| formula | theory | density [g/cm³] |
|---|---|---|
| amorphous Ge19Si19Se49S13 | an ML model of a learned potential | 3.4 |